* BaZn2Ge2O7 (Cmcm): ML-r2SCAN ionic dielectric constant ε_ion 6
* TiAl(101)–corundum-type Ga2O3(0001) interface: ML-r2SCAN+rVV10 (remark: this method failed a lab check) interfacial work of adhesion (bounded above by 2γ of the metal) 2.0 J m-2